A fitted model's guesses for materials that may not exist.

When the Si/Si0.75Ge0.125Sn0.125 heterojunction on a (001) Si substrate is calculated with ML-HSE06+SOC (remark: this method failed a lab check), the conduction band offset E_c(Si0.75Ge0.125Sn0.125) − E_c(Si) is 0.00 eV.

We ran ML-HSE06+SOC on the Ga0.875In0.125P/MgSe0.1875S0.8125 heterojunction on a (001) GaP substrate (remark: this method failed a lab check) and found that its conduction band offset E_c(MgS0.8125Se0.1875) − E_c(In0.125Ga0.875P) is 0.04 eV.

We ran ML-HSE06+SOC on the InP0.8125As0.1875/Ga0.625Al0.375Sb heterojunction on a (001) InP substrate (remark: this method failed a lab check) and found that its conduction band offset E_c(Al0.375Ga0.625Sb) − E_c(InAs0.1875P0.8125) is 0.69 eV.

We ran ML-HSE06+SOC on the Al0.375In0.625P/Ge heterojunction on a (001) GaAs0.5P0.5 substrate (remark: this method failed a lab check) and found that its conduction band offset E_c(Ge) − E_c(In0.625Al0.375P) is -0.06 eV.

We ran ML-HSE06+SOC on the InAs/Al0.375Ga0.625As0.3125Sb0.6875 heterojunction on a (001) GaSb substrate (remark: this method failed a lab check) and found that its conduction band offset E_c(Al0.375Ga0.625As0.3125Sb0.6875) − E_c(InAs) is 0.92 eV.

When the MgTe0.5625S0.4375/MgS0.25Se0.4375Te0.3125 heterojunction on a (110) AlSb substrate is calculated with ML-HSE06+SOC (remark: this method failed a lab check), the conduction band offset E_c(MgS0.25Se0.4375Te0.3125) − E_c(MgS0.4375Te0.5625) is -0.22 eV.

We ran ML-HSE06+SOC on the In0.4375Al0.125Ga0.4375As/Ga0.625Al0.375As heterojunction on a (001) InP substrate (remark: this method failed a lab check) and found that its conduction band offset E_c(Al0.375Ga0.625As) − E_c(In0.4375Al0.125Ga0.4375As) is 0.41 eV.

We ran ML-HSE06+SOC on the Ga0.875Al0.125As/GaP0.1875As0.8125 heterojunction on a (001) GaAs substrate (remark: this method failed a lab check) and found that its conduction band offset E_c(GaAs0.8125P0.1875) − E_c(Al0.125Ga0.875As) is 0.03 eV.